PtGaAl (R-3m); ML-r2SCAN; bulk modulus 134 GPa